Machine-learning estimates for real and hypothetical materials

Nb6CN2 (space group No. 162), neutral N vacancy (V_{N}), N-rich limit
functional: ML-DFT-r2SCAN
defect formation energy: 3.54 eV

Zn9Se8Cl2 (space group P42/nmc), (101) surface
functional: ML-r²SCAN+rVV10
ionization potential: 6.21 eV

CaHo4Bi5 (space group No. 71)
functional: ML-r²SCAN+rVV10
plasma frequency: 2.71 eV

amorphous SiO2/HfO2 stack with an oxide layer whose cations are 75% dysprosium and 25% molybdenum
functional: ML-DFT-r2SCAN
remark: a learned potential made the glass; this method failed a lab check; the HfO2 is largely crystalline
threshold shift: -0.290 V